Estimates for ideal, clean interfaces

P6/mmm HfB2(10-11) covered by Fm-3m ThN(111) was studied in ML-estimated r2SCAN+rVV10, where its work per unit area to separate the interface into two free surfaces equals 3.15 J/m².